{"compound": "triclinic C14H8Mn2P12W", "space_group": "P-1", "method": "ML-r2SCAN+rVV10 shifted to the HSE06 gap", "estimated excess of the optical onset over the energy gap [eV]": 0.142}
{"compound": "tetragonal BaSnTe2", "space_group": "P4/mmm", "method": "ML-r2SCAN+rVV10 shifted to the HSE06 gap", "estimated excess of the optical onset over the energy gap [eV]": 0.091}